None of the values below was calculated or measured; each is a machine-learned estimate of what the named method would yield. Some random noise has been added.

Applied to a complex of a substitutional Mn atom and a H interstitial defect (Mn_Si–H_i) in Si, estimated HSE06 gives the E_b (energy cost of separating the pair) for neutral pair from neutral constituents as 2.4 eV.
The short answer is that the estimated HSE06 incremental binding energy (separate cluster and interstitial minus the combined complex, all neutral) for the zirconium interstitial trapped by the Sb2V complex in diamond cubic Si (Fd-3m) is 2.2 eV.
Question: For a substitutional Zn impurity next to a substitutional Ba impurity in diamond-cubic Ge, what is the E_bind (energy released on pairing) for neutral defects in estimated HSE06? Answer: 1.20 eV.
Question: For a pair made of a substitutional Ba impurity and a substitutional Y impurity in Si (silicon), what is the binding energy Eb (positive if bound) for neutral defects in estimated HSE06? Answer: 2.3 eV.
With exchange and correlation described by estimated HSE06, the stepwise interstitial binding energy for the oxygen interstitial attached to a vacant site bordered by one N in substitutional positions in α-germanium (remark: all defects neutral) is 1.4 eV.
In the estimated HSE06 description of the vacancy-centred SnV cluster in Si-I with interstitial manganese attached (remark: all defects neutral), the stepwise interstitial binding energy is about 2.6 eV.
Method: estimated HSE06; property: cluster binding energy (isolated neutral vacancy and dopants minus the neutral cluster); structure: a vacancy decorated with one Sb and two Sn on adjacent substitutional sites in α-germanium; value: 3.01 eV.
